Estimates from a network trained on simulations for materials that may not exist (not first-principles results).

We ran ML-r²SCAN+rVV10 on Al4SeS5 (space group Pmmn) and found that its density of states effective mass of holes is 2.5 m₀.
We ran ML-r2SCAN on Rb₂O (space group Fm3̄m) and found that its density of states effective mass of holes is 15 m₀.
We ran ML-r²SCAN+rVV10 on RbC₂H₆SeCl₅ (space group Cmc2₁) and found that its density of states effective mass of holes is 5 m₀.
When Ca₃Y₂BiP₃O₁₅ (space group P4̄m2) is calculated with ML-r2SCAN, the density of states effective mass of holes is 6 m₀.
We ran ML-r2SCAN on La₂AgNaO₄ (space group C2/c) and found that its density of states effective mass of holes is 7 m₀.
We ran ML-r2SCAN on Cs₂PdCrO₆ (space group P3̄m1) and found that its density of states effective mass of holes is 14 m₀.
We ran ML-r²SCAN+U+rVV10 on Na₂Cr₄CoCl₁₅ (space group Pmna) and found that its density of states effective mass of holes is 8 m₀.
We ran ML-r²SCAN+U on Be₂TlO₄ (space group P2₁/c) and found that its density of states effective mass of holes is 8 m₀.